Neural-network predictions for known or invented materials:

ML-HSE06 gives Cs3RbAu2As2 (Pm) an estimated band gap E_g of 1.4 eV.